Approximate values from a learned model for possibly hypothetical materials (not simulated directly).

Within ML-DFT (r2SCAN), Sc10V2InRu4 (P2/m) is found to have a DOS at the Fermi level of 0.582 per eV per atom.
Within ML-DFT (r2SCAN), Ti10Zn2Pt3Rh5 (P4/mmm) is found to have a DOS at the Fermi level of 0.81 per eV per atom.
LaFe4Ni3Sn2Sb13 (Im-3) was studied in ML-DFT (r2SCAN), where its DOS at the Fermi level equals 0.335 per eV per atom.
Within ML-DFT (r2SCAN), La4Zn10Ag5 (P1) is found to have a DOS at the Fermi level of 0.544 per eV per atom.
Within ML-DFT (r2SCAN), BaAg2 (Imma) is found to have a DOS at the Fermi level of 0.337 per eV per atom.
Within ML-r²SCAN+rVV10, MnTiTe2 (C2/m) is found to have a DOS at the Fermi level of 0.245 per eV per atom.
Within ML-DFT (r2SCAN), Ca2AgIr4Sn3 (P-4m2) is found to have a DOS at the Fermi level of 0.397 per eV per atom.
RuZn3Na12 (P4/mmm) was studied in ML-DFT (r2SCAN), where its DOS at the Fermi level equals 0.444 per eV per atom.
Within ML-DFT (r2SCAN), Au3AlSr2 (Pm) is found to have a DOS at the Fermi level of 0.525 per eV per atom.
Within ML-DFT (r2SCAN), SrYbY3Mg8Ti8O3 (R3m) is found to have a DOS at the Fermi level of 0.570 per eV per atom.
MgPtRh4Al2 (P4/mmm) was studied in ML-DFT (r2SCAN), where its DOS at the Fermi level equals 0.591 per eV per atom.
MgTi5N6 (C2/m) was studied in ML-DFT (r2SCAN), where its DOS at the Fermi level equals 0.338 per eV per atom.
Zr2CrRh (P4/mmm) was studied in ML-DFT (r2SCAN), where its DOS at the Fermi level equals 0.618 per eV per atom.
Within ML-DFT (r2SCAN), Y4RhBi (C2/c) is found to have a DOS at the Fermi level of 0.74 per eV per atom.
BaMg2Pt (C222) was studied in ML-DFT (r2SCAN), where its DOS at the Fermi level equals 0.555 per eV per atom.
Within ML-DFT (r2SCAN), HfMnSn3Ge3C (P-3m1) is found to have a DOS at the Fermi level of 0.314 per eV per atom.
Within ML-DFT (r2SCAN), Zn3La2Cu4 (P-3m1) is found to have a DOS at the Fermi level of 0.561 per eV per atom.
BaPd2Bi (Pmmn) was studied in ML-DFT (r2SCAN), where its DOS at the Fermi level equals 0.484 per eV per atom.
VCoRuTl (F-43m) was studied in ML-DFT (r2SCAN), where its DOS at the Fermi level equals 0.483 per eV per atom.
Mn2Pd9Ag (P4/mmm) was studied in ML-DFT (r2SCAN), where its DOS at the Fermi level equals 0.86 per eV per atom.
Within ML-DFT (r2SCAN), Zr2PdSi2 (C2/m) is found to have a DOS at the Fermi level of 0.469 per eV per atom.
Ra8Sr4Cu3Ge3N6 (P4/mmm) was studied in ML-DFT (r2SCAN), where its DOS at the Fermi level equals 0.292 per eV per atom.
Within ML-r²SCAN+rVV10, BaSe2P2 (P-3m1) is found to have a DOS at the Fermi level of 0.265 per eV per atom.
Zr2TiN4 (Amm2) was studied in ML-DFT (r2SCAN), where its DOS at the Fermi level equals 0.0307 per eV per atom.